Within ML-r2SCAN, CaB2Si2O8 (P21/m) is found to have an ε(0) of 7.6. a-B-Al-Ca-Zn-O (cation ratio B:Al:Ca:Zn = 40:27:18:15) was studied in ML-r2SCAN with HSE06's shift (remark: a learned potential made the glass; this method failed a lab check), where its predicted Tauc band gap equals 5.29 eV.